Values estimated by a neural network for materials that may not exist (not calculations):

| crystal | symmetry | system | theory | remark | result |
|---|---|---|---|---|---|
| Sm4Hf16NbNi3 | P3m1 | (0001) surface | ML-DFT (r2SCAN) | - | workfunction 3.16 eV |
| two-layer CuC3NH4I | - | - | ML-r2SCAN+rVV10 | this method failed a lab check | separation energy per unit area 0.224 J/m^2 |
| Zr2YLiN4 | R-3m | - | ML-hybrid DFT (HSE06) | - | predicted bandgap 1.98 eV |
| PbTiO3/LaScO3 heterojunction, (001) orientation, at the in-plane lattice constant of SrGeO3 | - | - | an ML model of a dielectric-dependent hybrid + spin-orbit coupling | this method failed a lab check | CBO (LaScO3 relative to PbTiO3) 2.67 eV |
| Sr2Ga4Pd3O14 | P212121 | O migration by the vacancy mechanism, charge: -2, path: the easiest | ML-r2SCAN on a learned potential's paths | - | diffusion barrier 0.97 eV |
| Bi2Cu2O2TeSe | P4mm | - | ML-DFT (r2SCAN) | - | low-frequency dielectric constant 122 |
| Ti2LaN3 (0001) | P-3m1 | - | ML-DFT (r2SCAN) | - | surface energy 1.27 J/m^2 |
| amorphous Al46La41Ba13 oxynitride with 32% N | - | - | ML-DFT (r2SCAN) | a learned potential made the glass | static relative permittivity 18.3 |
| V6Nb2Ti4HfC7 (10-10) | R3 | - | ML-RPBE | - | RPBE Ead(CO) -2.62 eV |
| C13F20O7 | P21 | - | ML-r2SCAN+rVV10 | - | hole mass 17.1 m_e |
| crystalline Zr3Nb/a-Al2O3, with 4.5 interfacial O atoms per nm² | - | - | ML-DFT (r2SCAN) | a learned potential made the glass; this method failed a lab check | effective work function (EWF) 3.65 eV |
| AgHg2AlSe4 | I-42m | Hg on Ag's site | ML-r2SCAN with HSE06 band edges | further charges may be stable | E(0/+) - E_VBM 0.97 eV |
| CuY2O4 | P4/ncc | vacancy-mediated O self-diffusion, ion charge: -2, path: the easiest | ML-HSE06 on a learned potential's paths | - | diffusion barrier 0.60 eV |
| Ta3Au/Ga2AsSb (001) interface | - | - | ML-r2SCAN with HSE06 band edges | this method failed a lab check | electron barrier height 0.12 eV |
| TiCo2B (110) | Fm-3m | - | ML-RPBE | - | RPBE Ead(CH3) 0.22 eV |
| In2IrBe | Fm-3m | (110) surface | ML-DFT (r2SCAN) | - | workfunction 4.38 eV |